HfO$_{4}$Zn$_{2}$ [Imma, no. 74] by ML-HSE06 => atomic volume 11.7 Å^3/atom